Properties predicted by machine learning for possibly hypothetical materials (not simulated directly)

Calculations on orthorhombic LuO(NO$_3$) (space group Pcca, #54) with ML-r²SCAN+rVV10 yield a predicted E$_{gap}$ of 3.30 eV.
Calculations on Ca2P2N5 (space group C2/m) with ML-HSE06+D3 yield a predicted E$_{gap}$ of 1.65 eV.